# Values estimated by a neural network for known or invented materials (not first-principles results)

Eu2O2(CN2) in Cc by ML-HSE06 -> electronic polarizability 12.1 Å³ per formula unit
TeUP in C2/m by ML-r²SCAN+rVV10 -> mean imaginary part of the interband dielectric function from 800 to 2500 nm 14.5
Y4Al2O9 (YAM) in C2/m by ML-HSE06 -> volume 13.5 Å^3/atom
La3Sc4Ca4 in Immm by ML-r²SCAN -> solar absorptivity of the opaque material 36.6 %